- Pt2Mg2Si (space group Immm, No. 71): ML-DFT-PBEsol shear modulus of elasticity 48.6 GPa
- NbGa3CuB5 (space group I4/mmm): ML-DFT-r2SCAN shear modulus of elasticity 81 GPa
- Nb2Ru3Sn2 (space group R3m): ML-DFT-r2SCAN shear modulus of elasticity 89 GPa
- CaRuAg (space group I4mm): ML-DFT-r2SCAN shear modulus of elasticity 34.4 GPa
- Hf8CuBa18O36 (space group I4/mmm, No. 139): ML-r²SCAN+U shear modulus of elasticity 60 GPa
- TiZn3O5 (space group Pmn2_1, No. 31): ML-DFT-r2SCAN shear modulus of elasticity 45.2 GPa
- Ag2Pt2Pd5 (space group P-1, No. 2): ML-DFT-r2SCAN shear modulus of elasticity 52 GPa
- ZnAuTi2 (space group P4/mmm, No. 123): ML-DFT-r2SCAN shear modulus of elasticity 55 GPa